Values estimated by a neural network for real and hypothetical materials:

crystal & symmetry & method & interband contribution to ε_2 at 0.5 eV \\
\hline
Ag7Se & Fm-3m & ML-r2SCAN & 78 \\
NaY5 & P2/m & ML-r2SCAN & 44.9 \\
La2Pt2Ge3 & Cmcm & ML-r2SCAN & 38.9 \\
Mn3RuRh2Ge3 & Amm2 & ML-r2SCAN & 36.3 \\
Sc2RuPd & Fm-3m & ML-r2SCAN & 94 \\
Hf2CrIr & I-4 & ML-r2SCAN & 52 \\
Nb3W2Rh & P-62m & ML-r2SCAN & 101 \\
AlAgIr3Au9Se2 & I-42m & ML-r2SCAN & 51 \\
ZrSc3SiNiRh2 & P4/mmm & ML-r2SCAN & 63 \\
BaFe3 & Cmcm & ML-r2SCAN & 41.2 \\
Co3Ba & Pmm2 & ML-r2SCAN & 32.8 \\
Ti4Co2Pt3 & P-3m1 & ML-r2SCAN & 58 \\
Zr6Al17GaCo7Ag2 & Fm-3m & ML-r2SCAN & 57 \\
Ca4Pd2Ni5 & P2/m & ML-r2SCAN & 59 \\
Ni5TiTe2 & I4/mmm & ML-r2SCAN+rVV10 & 28.3 \\
Ir5In2Sn5 & I4mm & ML-r2SCAN & 51 \\